Estimated by a model fitted to DFT

Formula	Space group	System	Functional	Remark	Result
2H-MoS2	P63/mmc	Mg on Mo's site next to Si on S's site	surrogate DFT-HSE06	shallow levels aren't counted	(2−/−) level relative to the valence band maximum 1.12 eV
GaAs	-	interstitial K atom paired with a P-on-Ga substitution	surrogate DFT-HSE06	shallow levels aren't counted	(+/3+) level relative to the valence band maximum 0.35 eV
m-HfO2	-	interstitial Fe atom paired with an In-on-Hf substitution	surrogate DFT-HSE06	shallow levels aren't counted	(0/+) level relative to the valence band maximum 2.63 eV
β-Si3N4	-	interstitial Na atom paired with a Hf-on-Si substitution	estimated DFT-HSE06	shallow levels aren't counted	(2−/−) level relative to the valence band maximum 5.56 eV
α-quartz SiO2	-	interstitial H atom paired with a P-on-Si substitution	ML-predicted DFT-HSE06	shallow levels aren't counted	(0/2+) level relative to the valence band maximum 3.31 eV
AlN	-	interstitial Ni atom paired with an interstitial Fe atom	surrogate DFT-HSE06	shallow levels aren't counted	(−/0) level relative to the valence band maximum 5.43 eV
HfZrO4	Pc, No. 7	interstitial Cu atom paired with an Al-on-Zr substitution, an ordered alloy	surrogate DFT-HSE06	shallow levels aren't counted	(0/+) level relative to the valence band maximum 2.75 eV
diamond cubic Si	Fd-3m	Au on Si's site next to interstitial N	surrogate DFT-HSE06	shallow levels aren't counted	(0/+) level relative to the valence band maximum 0.13 eV
hexagonal La2O3	P-3m1	C on La's site next to K on La's site	surrogate DFT-HSE06	shallow levels aren't counted	(6−/5−) level relative to the valence band maximum 4.66 eV
beta-Ga2O3	C2/m, No. 12	interstitial Cl atom paired with a Ge-on-Ga substitution	surrogate DFT-HSE06	shallow levels aren't counted	(+/2+) level relative to the valence band maximum 2.33 eV
alpha-Al2O3	R-3c	Ca on Al's site next to interstitial Be	ML-DFT-HSE06	shallow levels aren't counted	(−/+) level relative to the valence band maximum 6.35 eV
GaP	-	interstitial Cl atom paired with a P-site vacancy	surrogate DFT-HSE06	shallow levels aren't counted	(0/+) level relative to the valence band maximum 0.75 eV
cuprite (Cu2O)	-	interstitial C atom paired with a Zr-on-Cu substitution	ML-estimated DFT-HSE06	shallow levels aren't counted	(0/+) level relative to the valence band maximum 0.62 eV
CaF2	Fm-3m, No. 225	interstitial Cr atom paired with an O-on-F substitution	estimated DFT-HSE06	shallow levels aren't counted	(2+/3+) level relative to the valence band maximum 1.4 eV
Si2N2O	Cmc21	Ga on N's site next to a vacancy of Si	ML-estimated DFT-HSE06	shallow levels aren't counted	(−/0) level relative to the valence band maximum 3.21 eV
GaSb	-	In-on-Ga substitution paired with a F-on-Sb substitution	ML-DFT-HSE06	shallow levels aren't counted	(+/2+) level relative to the valence band maximum 0.2 eV
ZnTe	-	interstitial N atom paired with a Ta-on-Zn substitution	surrogate DFT-HSE06	shallow levels aren't counted	(−/0) level relative to the valence band maximum 2.11 eV
InGaZnO4	P2/m	Li on In's site next to interstitial H, an ordered alloy	ML-DFT-HSE06	shallow levels aren't counted	(0/+) level relative to the valence band maximum 0.39 eV
cubic Y2O3	Ia-3	N on O's site next to Si on O's site	estimated DFT-HSE06	shallow levels aren't counted	(−/0) level relative to the valence band maximum 3.64 eV
4H-SiC	-	Sc-on-Si substitution paired with a Cl-on-C substitution	estimated DFT-HSE06	shallow levels aren't counted	(2−/−) level relative to the valence band maximum 3.11 eV
wurtzite ZnO	P63mc	interstitial Fe next to interstitial Zn	ML-estimated DFT-HSE06	shallow levels aren't counted	(+/2+) level relative to the valence band maximum 2.38 eV
hexagonal GeO2	-	interstitial H atom paired with a Cu-on-Ge substitution	estimated DFT-HSE06	shallow levels aren't counted	(−/0) level relative to the valence band maximum 2.59 eV
monoclinic ZrO2	-	Cu-on-Zr substitution paired with a Be-on-Zr substitution	ML-DFT-HSE06	shallow levels aren't counted	(−/0) level relative to the valence band maximum 0.99 eV
GaN	-	P-on-N substitution paired with a Mn-on-Ga substitution	ML-predicted DFT-HSE06	shallow levels aren't counted	(+/2+) level relative to the valence band maximum 0.47 eV
zinc-blende SiGe	F-43m	Pd on Si's site next to interstitial O, an ordered alloy	estimated DFT-HSE06	shallow levels aren't counted	(−/0) level relative to the valence band maximum 0.52 eV
BN	F-43m, No. 216	Li-on-B substitution paired with an I-on-N substitution	surrogate DFT-HSE06	shallow levels aren't counted	(0/+) level relative to the valence band maximum 1.41 eV